Task: estimate the ML model of the study of a defect (r2SCAN, against HSE06's band edges) result for chromium on the indium site in GeIn2N4Zn [I-42m] (remark: further charges may be stable).
Answer: E_form (mid-gap Fermi level, growth conditions favoring the defect) 0.10 eV

Task: estimate the ML model of the study of a defect (r2SCAN+rVV10, against HSE06's band edges) result for beryllium on the copper site in CuEuS2SeY [Cmcm] (remark: further charges may be stable).
Answer: E_form (mid-gap Fermi level, growth conditions favoring the defect) 0.86 eV

Task: estimate the ML-r2SCAN+rVV10 with HSE06 band edges result for nitrogen on the tellurium site in Al2SiTe [I-42d] (in the growth limit that most favours this defect) (remark: further charges may be stable).
Answer: defect formation energy E^f for a mid-gap Fermi level 3.06 eV

Q: What does ML-r2SCAN+rVV10 with HSE06 band edges give for arsenic on the tellurium site in Se3Sr4Te [P-43m] (in the growth limit that most favours this defect) (remark: further charges may be stable)?
A: The defect formation energy E^f for a mid-gap Fermi level is 1.03 eV.

Task: estimate the ML-r2SCAN with HSE06 band edges result for germanium on the gallium site in As4Ga2SiZn [I-42m] (in the growth limit that most favours this defect) (remark: further charges may be stable).
Answer: defect formation energy E^f for a mid-gap Fermi level 0.52 eV

Q: What does ML-r2SCAN with HSE06 band edges give for aluminum on the silicon site in BaF6Si [R-3m] (in the growth limit that most favours this defect) (remark: further charges may be stable)?
A: The defect formation energy E^f for a mid-gap Fermi level is -1.67 eV.

Task: estimate the ML-r2SCAN with HSE06 band edges result for a vacancy on the silicon sublattice in Mg2O4Si [Imma] (in the growth limit that most favours this defect) (remark: further charges may be stable).
Answer: defect formation energy E^f for a mid-gap Fermi level 5.34 eV

Task: estimate the ML-r2SCAN with HSE06 band edges result for Tc on Ta's site in KTa3O6(SeO3)2 [P-3m1] (in the growth that favours it most) (remark: further charges may be stable).
Answer: defect formation energy E^f for a mid-gap Fermi level 0.25 eV

Task: estimate the ML-r2SCAN with HSE06 band edges result for magnesium on the gallium site in Al3GaN4 [Pmn21] (in the growth limit that most favours this defect) (remark: further charges may be stable).
Answer: defect formation energy E^f for a mid-gap Fermi level 0.47 eV

Task: estimate the ML-r2SCAN with HSE06 band edges result for niobium on the titanium site in O6Pb2TiZr [R3m] (in the growth limit that most favours this defect) (remark: further charges may be stable).
Answer: defect formation energy E^f for a mid-gap Fermi level 0.21 eV

Task: estimate the ML model of the study of a defect (r2SCAN, against HSE06's band edges) result for an interstitial hydrogen atom in CaHoPSe [R-3m] (remark: further charges may be stable).
Answer: E_form (mid-gap Fermi level, growth conditions favoring the defect) 1.28 eV

Q: What does ML-r2SCAN+rVV10 with HSE06 band edges give for a vacancy on the bromine sublattice in AuBr2K3 [I4/mmm] (in the growth limit that most favours this defect) (remark: further charges may be stable)?
A: The defect formation energy E^f for a mid-gap Fermi level is 0.43 eV.

Q: What does ML-r2SCAN with HSE06 band edges give for vanadium on the niobium site in KNb3O8 [Cmcm] (in the growth limit that most favours this defect) (remark: further charges may be stable)?
A: The defect formation energy E^f for a mid-gap Fermi level is 0.19 eV.

Q: What does ML-r2SCAN+rVV10 with HSE06 band edges give for a native radium interstitial in GeRaSe3 [C2/m] (in the growth limit that most favours this defect) (remark: further charges may be stable)?
A: The defect formation energy E^f for a mid-gap Fermi level is 2.89 eV.

Q: What does ML-r2SCAN+rVV10 with HSE06 band edges give for V vacancy in KSrVSe4 [P21/m] (in the growth that favours it most) (remark: further charges may be stable)?
A: The defect formation energy E^f for a mid-gap Fermi level is 1.37 eV.

Q: What does ML-r2SCAN+rVV10 with HSE06 band edges give for Sb vacancy in Na2MgZnSb2 [Ibam] (in the growth that favours it most) (remark: further charges may be stable)?
A: The defect formation energy E^f for a mid-gap Fermi level is 1.84 eV.